Machine-learning estimates for materials that may not exist

Crystal  Space group  Functional  Volume dependence of the magnetic moment, ∂ln m/∂ln V
SrCuSnTe<sub>3</sub>  Cmcm  ML-r2SCAN+rVV10  0.80
Co<sub>3</sub>Zn<sub>10</sub>  Fmm2  ML-r2SCAN  1.23
CoTiV<sub>4</sub>O<sub>12</sub>  C2  ML-r2SCAN+U  0.01
Y3Sc7P6Ru  Pmmm  ML-r2SCAN  2.34
Sb<sub>6</sub>RuO<sub>12</sub>  P-1  ML-r2SCAN  0.19
CuMn2Ta2O8  C2/c  ML-r2SCAN  0.13
AlNi<sub>2</sub>  I4<sub>1</sub>/amd  ML-r2SCAN  3.29
MnRhSi  Cm  ML-r2SCAN  0.58
Ti<sub>5</sub>MnIr<sub>6</sub>  Immm  ML-r2SCAN  0.77
Co<sub>3</sub>Ga  Pmmn  ML-r2SCAN  0.68
AgMgCo<sub>2</sub>F<sub>8</sub>  Amm2  ML-r2SCAN+U+rVV10  0.10
CuTi<sub>5</sub>Se<sub>8</sub>  C2/m  ML-r2SCAN  2.37
CeCu4Bi12  Im-3  ML-r2SCAN  1.22
CaCoTi2Ga4  R-3m  ML-r2SCAN  2.83
SnCr<sub>2</sub>F<sub>10</sub>  C2  ML-r2SCAN+U  0.03
VSc<sub>4</sub>Zr  Amm2  ML-r2SCAN  1.12
ZrHfCoRh  R3m  ML-r2SCAN  1.65
Mg<sub>2</sub>Co<sub>2</sub>Ge<sub>2</sub>N  C2/m  ML-r2SCAN  3.83
Sr6Ru3FeO14  Amm2  ML-r2SCAN+U  0.14
CuZn<sub>2</sub>F<sub>6</sub>  P4<sub>2</sub>/mnm  ML-r2SCAN  0.04
Mg<sub>4</sub>NbGa<sub>7</sub>Fe<sub>8</sub>  P4/mmm  ML-r2SCAN  0.94
CaCr<sub>2</sub>F<sub>10</sub>  C2  ML-r2SCAN+U  0.03
MoF<sub>5</sub>  Pbcm  ML-r2SCAN+U+rVV10  -0.01